Rough figures, taken from calculations and perturbed at random

approximate HSE06 gives an O interstitial beside Ti replacing a Zr atom in monoclinic ZrO2 [P21/c] a charge-neutral pair binding energy of -0.16 eV.